Calculated results with some random noise added

4H-SiC (P63mc), B on Si's site next to Mg on Si's site | approximate HSE06 (remark: B_Si–Mg_Si can rearrange into a lower defect) | binding energy (positive if they attract) (between neutral defects) 0.61 eV
θ-Al2O3, magnesium–vacancy complex (Mg_Al–Va_Al) | approximate HSE06 (remark: the host may rearrange around Mg_Al–v_Al(+1); Mg_Al–v_Al can rearrange into a lower defect) | transition level above valence band (+1/-1) 0.76 eV
diamond cubic Si (Fd-3m), As on Si's site next to Ge on Si's site | approximate HSE06 | binding energy (positive if they attract) (between neutral defects) 0.15 eV
m-HfO2, silicon–vacancy complex (Si_Hf–Va_O) | approximate HSE06 (remark: some electrons of Si_Hf–v_O(-4) may be the host's own; some electrons of Si_Hf(-2) may be the host's own) | binding energy (positive if they attract) (Fermi level at the conduction band's bottom) 1.57 eV
beta-Ga2O3 (C2/m, no. 12), beryllium–fluorine complex (Be_Ga–F_O) | approximate HSE06 | binding energy (positive if they attract) (between neutral defects) 4.2 eV
SiO2 (P3221), B migration by the interstitial mechanism, α-quartz, charge -1 | approximate r2SCAN (remark: The r2SCAN search in the smaller supercell gave a path whose top lies 0.4 eV above this path's highest saddle in that same cell) | migration barrier (in all three dimensions) 2.41 eV
zinc-blende GaP (F-43m, no. 216), interstitial helium diffusion, q = 0 | approximate r2SCAN | migration barrier (in all three dimensions) 0.8 eV
α-GaN, boron–fluorine complex (B_Ga–F_N) | approximate HSE06 | transition level above valence band (+2/0) 2.95 eV